{"compound": "Pb8ThZr6TcO24", "space_group": "R3", "method": "ML-DD-r2SCANH with spin-orbit coupling", "predicted band gap [eV]": 2.78}
{"compound": "Si30H30P6O4", "space_group": "P-1", "method": "ML-HSE06", "predicted band gap [eV]": 3.04}